Estimated by a model fitted to DFT

Formula & Space group & System & Theory & Remark & Result \\
\hline
bixbyite In2O3 & - & nearest-neighbour configuration of one Cl atom in place of a host O atom and interstitial O & surrogate HSE06 & shallow levels aren't counted & E_C − ε(+1/-1) 0.77 eV \\
4H-SiC & - & indium replacing a carbon atom paired with tungsten in place of one silicon atom & surrogate HSE06 & - & binding energy of the pair in charge state +2 1.2 eV \\
β-Ga2O3 & - & Zr in place of one Ga atom paired with a Ni_i interstitial & estimated HSE06 & - & binding energy (positive if they attract) (between neutral defects) 0.07 eV \\
baddeleyite-type HfO$_2$ & - & vanadium in an interstitial position adjacent to Mn in an interstitial position & estimated DFT-HSE06 & - & binding energy (positive if they attract) (Mn_i(+4) + vanadium_i(+3) → Mn_i–vanadium_i(+7)) -1.98 eV \\
θ-Al2O3 & - & In on the Al site next to interstitial Cl & ML-predicted HSE06 & - & neutral binding energy 0.23 eV \\
HfZrO4 & Pc & nearest-neighbor pair of a N atom at an interstitial site and substitutional B on the Hf sublattice, an ordered alloy & ML-predicted HSE06 & - & binding energy (positive if they attract) (B_Hf(-1) + N_i(0) → B_Hf–N_i(-1)) 1.31 eV \\
InGaZnO4 & P2/m & -1 state of interstitially diffusing H, ordered crystalline & estimated r2SCAN & - & migration barrier 0.9 eV \\
rhombohedral LaAlO3 & R-3c & Ca_La-C_i pair & ML-HSE06 & shallow levels aren't counted & transition level above valence band (0/-1) 3.28 eV \\
monoclinic ZrO2 & - & Hf in place of one Zr atom paired with substitutional Lu on the Zr sublattice & surrogate HSE06 & - & binding energy in the neutral charge state 0 eV \\
wurtzite AlN & - & complex of Ca in place of one Al atom and Sc on the Al site & ML-estimated HSE06 & shallow levels aren't counted & transition level above valence band (+1/0) 0.51 eV \\
Si2N2O & Cmc21 & Na in place of one Si atom beside Cu at a Si site & ML-estimated HSE06 & - & binding energy in the neutral charge state 1.73 eV \\
zinc-blende AlAs & F-43m & Ti on Al's site next to interstitial vanadium (V, which isn't a vacancy) & ML-DFT-HSE06 & shallow levels aren't counted & (+/0) level's depth below the conduction band minimum 0.71 eV \\